Task: estimate the ML-r²SCAN+rVV10 with HSE06 band edges result for Si-terminated La2SiO5(010) covered by Mo(110).
Answer: electron barrier 1.86 eV

Q: What does ML-r²SCAN+rVV10 with HSE06 band edges give for Al(111) on BaSO4(100) (baryte structure)?
A: The electron barrier is 2.58 eV.

Task: estimate the ML-r²SCAN+rVV10 with HSE06 band edges result for Al2SiO5(101) covered by W(110).
Answer: electron barrier 2.69 eV

Q: What does ML-r²SCAN+rVV10 with HSE06 band edges give for SnO(001) covered by Pt(001)?
A: The electron barrier is 0.04 eV.